Rough figures, taken from calculations and perturbed at random

Crystal, Space group, System, Functional, Remark, Result
monoclinic ZrO2, -, Al on Zr's site next to Ca on Zr's site, approximate HSE06, the host may rearrange around Al_Zr–Ca_Zr(0); the host may rearrange around Ca_Zr(0), stabilization energy of the pair in Al_Zr(0) + Ca_Zr(0) → Al_Zr–Ca_Zr(0) 1.43 eV
α-Al2O3, -, Cl on O's site next to interstitial O, approximate HSE06, Cl_O–O_i(+5) can rearrange into a lower defect; Cl_O–O_i(+5) has rearranged away from the named sites; Cl_O–O_i(+5) may not be converged; the host may rearrange around O_i(+2), association energy for Cl_O(+1) + O_i(+2) + 2 h⁺ → Cl_O–O_i(+5) -0.18 eV
monoclinic HfO2, -, substitutional Nb on the Hf site and substitutional Sr on the Hf site on neighbouring sites, approximate HSE06, -, binding energy (positive if they attract) (Nb_Hf(+1) + Sr_Hf(-2) → Nb_Hf–Sr_Hf(-1)) 0.7 eV
wurtzite GaN, P63mc, Cd on Ga's site next to Sn on Ga's site, approximate HSE06, -, binding energy of the 0 complex -0.13 eV
A-type La2O3, -, empty O lattice site and a single Si atom replacing La on neighbouring sites, approximate HSE06, -, stabilization energy of the pair in Si_La(+1) + v_O(0) → Si_La–v_O(+1) -0.12 eV
HfZrO4, Pc, "Ta substituting for Hf paired with a H atom at an interstitial site, an ordered alloy", approximate HSE06, -, binding energy with the Fermi level at mid-gap -0.2 eV
diamond cubic Si, -, C substituting for Si directly beside Cl at an interstitial site, approximate HSE06, -, binding energy (positive if they attract) (C_Si(0) + Cl_i(+1) → C_Si–Cl_i(+1)) 0.35 eV
wurtzite AlN, -, N vacancy directly beside the Y_Al substitutional defect, approximate HSE06, -, "complex binding energy, Y_Al(0) + v_N(+2) → Y_Al–v_N(+2) 1.28 eV"
α-quartz SiO2, -, P on Si's site next to interstitial O, approximate HSE06, -, ε(+1/0) above the valence band maximum 2.81 eV
zinc-blende SiGe, -, "nearest-neighbor pair of a V_Si vacancy and a B_Ge substitution, an ordered alloy", approximate HSE06, -, binding energy for B_Ge(-1) + v_Si(0) → B_Ge–v_Si(-1) 0.19 eV
cubic BN, -, silicon atom occupying a boron site beside a Si_B substitution, approximate HSE06, -, +2/+1 level below the conduction band minimum 1.47 eV
monoclinic Ga2O3, -, N_O-Zr_Ga pair, approximate HSE06, -, "complex binding energy, N_O(+1) + Zr_Ga(+1) → N_O–Zr_Ga(+2) -0.62 eV"
3C-SiC, -, complex of substitutional aluminum on the silicon sublattice and the carbon vacancy, approximate HSE06, -, binding energy (positive if they attract) (Fermi level at the conduction band's bottom) 0.86 eV
zinc-blende GaAs, -, Be occupying one Ga site directly beside the Ga monovacancy, approximate HSE06, Be_Ga–v_Ga can rearrange into a lower defect; v_Ga can rearrange into a lower defect, association energy for Be_Ga(-1) + v_Ga(0) → Be_Ga–v_Ga(-1) 0.7 eV
"crystalline InGaZnO4, with Ga and Zn ordered in rows", -, "diffusing Pt interstitials, q = +2", approximate HSE06, -, migration barrier (along [0 1 0]) 2.6 eV
BeO, P63mc, "Zr interstitial [+4], wurtzite", approximate r2SCAN, "In r2SCAN a form with the displaced host atom further from the guest, or the host further rearranged, lies up to 0.1 eV below the lowest compact form", migration energy (in all three dimensions) 2.23 eV